Note that the room-temperature ML-estimated surface electron affinity of Xe0.8Ti0.2 is 1.57 eV.
Note that the room-temperature ML-estimated surface electron affinity of Cl3H6OSnTc (space group Pc) is 3.19 eV.
Note that the room-temperature ML-estimated surface electron affinity of CuSi2N4H8S2Cl2 is 3.56 eV.